# Machine-learning estimates for materials that may not exist (not calculations)

TiVGeMo [P-6m2] by ML-r2SCAN → E_coh with spin-orbit coupling 5.0 eV per atom
Mg2Cu3Ga2 [C2/m] by ML-r2SCAN → E_coh with spin-orbit coupling 3.1 eV per atom